ML-r2SCAN+rVV10 predicts that C6H15IN2O (space group P21) has a mdh* of 11.1 mₑ.